# Learned estimates of DFT results for possibly hypothetical materials

| formula | method | result |
|---|---|---|
| Au (100) (Fm-3m)/Cu (100) (Fm-3m), fit 4 | ML-r²SCAN+rVV10 | work function difference (Au minus Cu) 0.55 eV |
| P63/mmc Cr2AlC(0001) on I4/m Nb5Se4(110) | ML-r²SCAN+rVV10 | work function difference (Cr2AlC minus Nb5Se4) 0.89 eV |
| P63/mmc Hf(10-10) on P63/mmc Ti(10-10) | ML-r²SCAN+rVV10 | work function difference (Hf minus Ti) 0.03 eV |
| Al (111) (Fm-3m)/HfN (100) (Fm-3m) | ML-r²SCAN+rVV10 | work function difference (Al minus HfN) 1.98 eV |
| RuAl (110) (Pm-3m)/MoB (001) (I4_1/amd) | ML-r²SCAN+rVV10 | work function difference (RuAl minus MoB) 0.16 eV |
| TaN (100) (Fm-3m)/NdCd (110) (Pm-3m) | ML-r²SCAN+rVV10 | work function difference (TaN minus NdCd) -0.35 eV |
| VN (100) (Fm-3m)/Ti3B4 (001) (Immm), fit 2 | ML-r²SCAN+rVV10 | work function difference (VN minus Ti3B4) -0.08 eV |
| Sr3SnO (111) (Pm-3m)/NdGa2 (10-11) (P6/mmm), fit 3 | ML-r²SCAN+rVV10 | work function difference (Sr3SnO minus NdGa2) -0.56 eV |
| V2AlC (0001) (P6_3/mmc)/Ta2Se (001) (P4/nmm) | ML-r²SCAN+rVV10 | work function difference (V2AlC minus Ta2Se) 1.20 eV |
| Pt2Te3 (0001) (R-3m)/Rh (111) (Fm-3m) | ML-r²SCAN+rVV10 | work function difference (Pt2Te3 minus Rh) -0.54 eV |
| Al (111) (Fm-3m)/Os7O3 (0001) (P6_3mc) | ML-r²SCAN+rVV10 | work function difference (Al minus Os7O3) -0.97 eV |
| Hf5Ge3 (10-10) (P6_3/mcm)/ScNi2 (111) (Fd-3m) | ML-r²SCAN+rVV10 | work function difference (Hf5Ge3 minus ScNi2) -0.70 eV |
| Ir (111) (Fm-3m)/PdSi (101) (Pnma) | ML-r²SCAN+rVV10 | work function difference (Ir minus PdSi) 0.69 eV |
| Li (111) (Im-3m)/NbTe2 (20-1) (C2/m) | ML-r²SCAN+rVV10 | work function difference (Li minus NbTe2) -2.18 eV |
| Ni3Se2 (10-11) (R32)/TiSi2 (010) (Fddd) | ML-r²SCAN+rVV10 | work function difference (Ni3Se2 minus TiSi2) 0.22 eV |
| SiTe2 (0001) (P-3m1)/NiS (11-20) (R3m) | ML-r²SCAN+rVV10 | work function difference (SiTe2 minus NiS) -0.67 eV |
| Hf (0001) (P6_3/mmc)/Nb (100) (Im-3m) | ML-r²SCAN+rVV10 | work function difference (Hf minus Nb) 0.86 eV |
| Mg (0001) (P6_3/mmc)/Ta2B (101) (I4/mcm), fit 2 | ML-r²SCAN+rVV10 | work function difference (Mg minus Ta2B) 0.10 eV |
| NbSi2 (10-11) (P6_222)/LaGa2 (0001) (P6/mmm), fit 3 | ML-r²SCAN+rVV10 | work function difference (NbSi2 minus LaGa2) 0.75 eV |
| Nb3Al2C (110) (P4_132)/Ta5Ge3 (110) (I4/mcm) | ML-r²SCAN+rVV10 | work function difference (Nb3Al2C minus Ta5Ge3) -0.14 eV |
| Mo3Te4 (10-11) (R-3)/Ni3P (110) (I-4) | ML-r²SCAN+rVV10 | work function difference (Mo3Te4 minus Ni3P) 0.18 eV |
| PrMg (111) (Pm-3m)/Fe (110) (Im-3m) | ML-r²SCAN+rVV10 | work function difference (PrMg minus Fe) -2.26 eV |
| Bi (0001) (R-3m)/Ru (0001) (P6_3/mmc) | ML-r²SCAN+rVV10 | work function difference (Bi minus Ru) -1.08 eV |
| TiW (100) (Fd-3m) [bcc (100)]/CrB4 (101) (Pnnm) | ML-r²SCAN+rVV10 | work function difference (TiW minus CrB4) -1.53 eV |
| ZrS (001) (P4/nmm)/CoSi2 (110) (Fm-3m), fit 2 | ML-r²SCAN+rVV10 | work function difference (ZrS minus CoSi2) -1.71 eV |
| Cr3C2 (001) (Pnma)/BiTi8O7 (010) (Cmmm) | ML-r²SCAN+rVV10 | work function difference (Cr3C2 minus BiTi8O7) 1.59 eV |
| NiTe2 (0001) (P-3m1)/CuTe (001) (Pmmn) | ML-r²SCAN+rVV10 | work function difference (NiTe2 minus CuTe) 0.03 eV |
| Pt (100) (Fm-3m)/CoPt (101) (P4/mmm) | ML-r²SCAN+rVV10 | work function difference (Pt minus CoPt) 0.74 eV |
| Ti2N (110) (P4_2/mnm)/ZrGe2 (021) (Cmcm) | ML-r²SCAN+rVV10 | work function difference (Ti2N minus ZrGe2) -1.31 eV |
| WC (10-10) (P-6m2)/Ti2O (01-11) (P-3m1) | ML-r²SCAN+rVV10 | work function difference (WC minus Ti2O) 1.87 eV |
| Zr2InN (0001) (P6_3/mmc)/CoSi2 (111) (Fm-3m) | ML-r²SCAN+rVV10 | work function difference (Zr2InN minus CoSi2) -0.63 eV |
| Mo2C (010) (Pbcn)/TaN (10-10) (P-6m2) | ML-r²SCAN+rVV10 | work function difference (Mo2C minus TaN) -1.08 eV |